Surrogate-model predictions

formula & functional & remark & separation work [J/m²] \\
\hline
fcc Pd (110)/cubic RbBr (100) interface & ML-estimated r2SCAN+rVV10 & this method failed a lab check: work of separation & 0.62 \\
hexagonal Hf$_{2}$S (0001)/cubic LaMg$_{2}$ (110) interface & ML-estimated r2SCAN+rVV10 & - & 2.51 \\
hexagonal YGa$_{2}$ (10-11)/rhombohedral B$_{6}$As (01-12) interface & ML-estimated r2SCAN+rVV10 & this method failed a lab check: work of separation & 2.34 \\
Fm-3m LaH2(111) on I4/mmm Y2BiO2(101) & ML-estimated r2SCAN+rVV10 & - & 1.66 \\
hexagonal Ru (10-10)/tetragonal HgCdTe$_{2}$ (100) [zincblende (110)] interface & ML-estimated r2SCAN+rVV10 & this method failed a lab check: work of separation & 2.19 \\
fcc Cu (111)/hexagonal SrAgP (10-14) interface & ML-estimated r2SCAN+rVV10 & this method failed a lab check: work of separation & 1.64 \\
cubic Li$_{2}$S (110)/PbFCl-type CaHBr (001) interface & ML-estimated r2SCAN+rVV10 & - & 0.27 \\
I-42d CuInSe2(110) on Cmc21 BaMgF4(010) & ML-estimated r2SCAN+rVV10 & - & 0.52 \\
orthorhombic SrSn (010)/hexagonal InGaO$_{3}$ (11-20) interface & ML-estimated r2SCAN+rVV10 & this method failed a lab check: work of separation & 1.57 \\
cubic Co$_{2}$MnSi (110)/cubic TaN (100) interface & ML-estimated r2SCAN+rVV10 & - & 3.02 \\
L21 Co$_{2}$FeAl (110)/cubic Si (100) interface & ML-estimated r2SCAN+rVV10 & this method failed a lab check: work of separation & 3.45 \\
rhombohedral CdCl$_{2}$ (0001)/rhombohedral GeSb$_{2}$Te$_{4}$ (0001) interface & ML-estimated r2SCAN+rVV10 & - & 0.2 \\
half-Heusler LiAlSi (100)/cubic MgAl$_{2}$O$_{4}$ (100) interface & ML-estimated r2SCAN+rVV10 & - & 2.11 \\
cubic PbS (100)/rhombohedral TlBiS$_{2}$ (10-14) interface & ML-estimated r2SCAN+rVV10 & - & 0.86 \\
Cmcm ZrTe5(010) on P-3m1 PtTe2(0001) & ML-estimated r2SCAN+rVV10 & - & 0.27 \\
monoclinic AlNbO$_{4}$ (20-1)/wurtzite-derived Zn$_{2}$PN$_{3}$ (100) interface & ML-estimated r2SCAN+rVV10 & - & 1.01 \\
bcc Na (110)/cubic Laves phase YNi$_{2}$ (111) interface & ML-estimated r2SCAN+rVV10 & - & 1.22 \\
tetragonal Ba$_{3}$SiO$_{5}$ (112)/spinel MgSc$_{2}$S$_{4}$ (110) interface & ML-estimated r2SCAN+rVV10 & - & 1.14 \\
InSe (0001) (P-6m2)/cubic Li$_{3}$Sb (111) interface & ML-estimated r2SCAN+rVV10 & - & 0.45 \\
hexagonal MoC (10-10)/cubic LaMg (100) interface & ML-estimated r2SCAN+rVV10 & - & 4.1 \\
L21 Co$_{2}$FeAl (100)/orthorhombic MgB$_{4}$ (101) interface & ML-estimated r2SCAN+rVV10 & this method failed a lab check: work of separation & 3 \\
B2 HoMg (110)/cubic FeNi$_{3}$ (110) interface & ML-estimated r2SCAN+rVV10 & - & 3.49 \\
Fm-3m LaH2(111) on P63/mmc RhTe(10-11) & ML-estimated r2SCAN+rVV10 & - & 2.08 \\
TiSi$_{2}$ (001) (Cmcm)/orthorhombic Na$_{3}$AgO$_{2}$ (011) interface & ML-estimated r2SCAN+rVV10 & this method failed a lab check: work of separation & 1.38 \\